Cd₂Os₂S₇: ML-estimated band gap = 0.12 electron volts
RbDyCdTe₃: ML-estimated band gap = 2.63 electron volts